Output of a DFT surrogate

crystal, theory, remark, mass density [g cm⁻³]
"Ga–Zr–O glass (23 at.% Ga, 14.1 at.% Zr and 62.8 at.% O)", ML-r²SCAN+rVV10, a learned potential made the glass, 5.28